# Predictions of a model fitted to DFT for materials that may not exist (not simulated directly)

* a-Si11Se30S59 (at.%): ML-r2SCAN+D3 (remark: a learned potential made the glass) predicted bandgap without tail states 2.17 eV
* a-(Ta2O5)0.82(Y2O3)0.18: ML-HSE06 hybrid DFT (remark: a learned potential made the glass) predicted electronic gap counting tail states 4.63 eV
* a-Si0.46La0.3Ta0.24O1.36N0.406: ML-HSE06 hybrid DFT (remark: a learned potential made the glass) predicted electronic gap counting tail states 4.04 eV
* a-La0.4Si0.37Sc0.23O1.007N0.452: ML-r2SCAN meta-GGA (remark: a learned potential made the glass) predicted electronic gap counting tail states 3.06 eV
* amorphous Si45Al38Y17 oxide: ML-HSE06 hybrid DFT (remark: a learned potential made the glass) predicted electronic gap counting tail states 5.69 eV
* a-Ga16As31Te31Se22 (at.%): ML-HSE06 hybrid DFT (remark: a learned potential made the glass) predicted bandgap without tail states 1.62 eV
* a-Si12Te9Se79 (at.%): ML-r2SCAN+D3 (remark: a learned potential made the glass) predicted bandgap without tail states 1.57 eV
* amorphous Si46Al44La10 oxide: ML-HSE06 hybrid DFT (remark: a learned potential made the glass) predicted electronic gap counting tail states 5.58 eV
* a-(SiO2)0.658(Al2O3)0.302(Sc2O3)0.04: ML-r2SCAN meta-GGA (remark: a learned potential made the glass) predicted electronic gap counting tail states 4.40 eV
* amorphous Ge23Si6Se71: ML-HSE06 hybrid DFT (remark: a learned potential made the glass) predicted bandgap without tail states 2.41 eV
* amorphous As35Ge17S48: ML-HSE06 hybrid DFT (remark: a learned potential made the glass) predicted bandgap without tail states 2.41 eV
* amorphous Al52As29Y19 oxide: ML-HSE06 hybrid DFT (remark: a learned potential made the glass) predicted electronic gap counting tail states 5.01 eV
* a-Te58Se42 (at.%): ML-r2SCAN+D3 (remark: a learned potential made the glass) predicted bandgap without tail states 0.96 eV
* amorphous As54Al36Mg10 oxide: ML-HSE06 hybrid DFT (remark: a learned potential made the glass) predicted electronic gap counting tail states 4.71 eV
* amorphous S33Al27Mg22Sc18 oxide: ML-HSE06 hybrid DFT (remark: a learned potential made the glass) predicted electronic gap counting tail states 5.53 eV
* amorphous As53Se38Te9: ML-HSE06 hybrid DFT (remark: a learned potential made the glass) predicted bandgap without tail states 1.89 eV